Surrogate-model predictions for known or invented materials (not first-principles results)

ML-r2SCAN+rVV10 with HSE06 band edges run on anti-ThCr2Si2-type Gd2BiO2(103)/monoclinic Pb2O3(10-2) interface (remark: this method failed a lab check; 4f levels left out) finished: electron barrier = 0.42 eV
ML-r2SCAN+U run on Gd2AlCrO6 in R3 finished: mean electron effective mass = 5.4 electron masses